# Estimates from a network trained on simulations for known or invented materials

crystal; space group; functional; remark; highest-frequency Γ mode without LO–TO splitting [cm-1]
Cs4Ca6Si2Pb5; P31m; ML-r²SCAN; without LO-TO splitting; 274